Machine-learning estimates, not calculations

At the ML-predicted r2SCAN+rVV10 level, Pmc21 InGaN2(100) [wurtzite (11-20)] on P63mc InN(10-10) shows a separation work of 2 J/m^2.
According to ML-predicted r2SCAN+rVV10, P42/mnm CoGa3(100) on F-43m ZnTe(100) (remark: this method failed a lab check: work of separation) has a separation work of 1.17 J/m^2.
According to ML-predicted r2SCAN+rVV10, the TiAl(101)/Sc-terminated ScB2(0001) (aluminium diboride structure) interface (remark: this method has passed no lab check, and failed one on pairs that react) has an ideal work of separation (W_sep) of 3.08 J/m^2.
At the ML-predicted r2SCAN+rVV10 level, a Cu3Ge(001) (Pmmn)/BaNb4O6(001) (P4/mmm) stack shows a separation work of 1.33 J/m^2.